Approximate values: calculated results with some random noise added.

At the approximate HSE level, the pairing energy (energy cost of separating the pair) for Fermi energy at the valence band edge for the Sn_Ge-S_Ge complex in germanium (Ge) is about 0.41 eV.
Approximate HSE pairing energy (energy cost of separating the pair) for Fermi energy at the valence band edge for the V_Al-B_Al complex in aluminum nitride (AlN) (remark: B_Al–v_Al(+3) can rearrange into a lower defect; the host may rearrange around B_Al–v_Al(+3); B_Al–v_Al can rearrange into a lower defect; v_Al can rearrange into a lower defect): 0.19 eV.
In approximate PBE0, the pairing energy (energy cost of separating the pair) for (Ga_Zr–Ti_Zr)⁰ formed from Ga_Zr⁰ + Ti_Zr⁰ associated with Ga on Zr's site next to Ti on Zr's site in monoclinic ZrO2 (P21/c) is about 0.15 eV.
The pairing energy (energy cost of separating the pair) for (P_Ge–V_O)⁺³ formed from P_Ge⁺¹ + V_O⁺² obtained with approximate PBE0 for P on Ge's site next to a vacancy of O in alpha-quartz GeO2 (P3121) (remark: P_Ge–v_O(+3) has rearranged away from the named sites; P_Ge–v_O(+3) may not be converged) is about -1.10 eV.
According to approximate HSE, the pairing energy (energy cost of separating the pair) for (Ag_Zn–Na_Zn)⁻¹ formed from Ag_Zn⁰ + Na_Zn⁻¹ for the Na_Zn-Ag_Zn complex in zinc-blende ZnS equals 0.08 eV.
Here the pairing energy (energy cost of separating the pair) for (Ti_Hf–F_i)⁻¹ formed from Ti_Hf⁰ + F_i⁻¹ for the F_i-Ti_Hf complex in monoclinic hafnium oxide (remark: Ti_Hf–F_i can rearrange into a lower defect; F_i can rearrange into a lower defect) is given by approximate PBE0 as -0.2 eV.
